Estimates, from a fitted model

In what follows, the ML-estimated Young's modulus of Li9Te2O6 is taken as 119 gigapascals.